Surrogate-model predictions

Formula & Method & Remark & Result \\
\hline
Pnma FeB(210)/Fm-3m LuS(100) & surrogate r2SCAN+rVV10 & - & interface separation energy 2.05 J/m2 \\
R-3c Fe$_2$O$_3$(0001)/Immm K$_2$PtS$_2$(001) & surrogate r2SCAN+rVV10 & - & interface separation energy 0.99 J/m2 \\
Pnma SrNbO$_3$(101)/Pm-3m KMgH$_3$(100) & surrogate r2SCAN+rVV10 & this method failed a lab check: work of separation & interface separation energy 1.11 J/m2 \\
Pd(001) on Ta$_2$C(0001) & surrogate r2SCAN+rVV10 & this method has passed no lab check, and failed one on pairs that react & work of interfacial separation per unit area 5.87 J/m2 \\
Fm-3m Pt(111)/Pm-3m LaZn(110) & surrogate r2SCAN+rVV10 & - & interface separation energy 4.2 J/m2 \\
Fm-3m Al(111)/Pnma SrSnO$_3$(010) & surrogate r2SCAN+rVV10 & this method failed a lab check: work of separation & interface separation energy 2.26 J/m2 \\
Im-3m Fe(100)/Fm-3m Al(111) & surrogate r2SCAN+rVV10 & - & interface separation energy 4.21 J/m2 \\
P6$_3$/mmc Ti$_2$GaC(0001)/Fddd TiSi$_2$(001) & surrogate r2SCAN+rVV10 & - & interface separation energy 4.31 J/m2 \\